These calculated values have been blurred a little, so none is exact

wurtzite BeO (space group P6_3mc, no. 186), V_Be–V_Be complex / approximate HSE06 (remark: v_Be–v_Be(-3) may not be converged; v_Be–v_Be can rearrange into a lower defect) / pair binding energy ((V_Be-V_Be)⁻³ formed from V_Be⁻² + V_Be⁻¹, > 0 is attractive): -0.73 eV